Properties predicted by machine learning for real and hypothetical materials (not calculations)

| formula | symmetry | system | method | remark | result |
|---|---|---|---|---|---|
| BaSr2Au6 | Pmmm | - | ML-r2SCAN meta-GGA | - | K_0 55 GPa |
| C28F16Cu2FeN12 | P-1 | V_F defect | ML-r2SCAN+rVV10 with HSE06 band edges | further charges may be stable | (+/0) defect level above the top of the valence band 0.1 eV |